Surrogate-model predictions

ML-estimated HSE06 run on 3C-SiC, nearest-neighbour pair of the P-on-Si substitution and H on the Si sublattice finished: complex binding energy with E_F at mid-gap = 0.74 eV
ML-HSE06 run on quartz (SiO2) in P3221, complex of As replacing an O atom and a Hf atom occupying a Si site finished: charge-neutral pair binding energy = 0.4 eV
ML-HSE06 run on cubic BN, Fe_i-Li_i complex finished: fixed-charge binding energy for Fe_i(0) + Li_i(+1) → Fe_i–Li_i(+1) = 0.73 eV
ML-estimated HSE06 run on C in Fd-3m, substitutional I on the C site immediately neighbouring substitutional N on the C site finished: binding energy (positive if they attract) (Fermi level at the valence band's top) = -1.85 eV